Formula & Symmetry & Case & Functional & Work function [eV] \\
\hline
NbRh & #63 & (010) face & ML-r2SCAN+rVV10 & 4.49 \\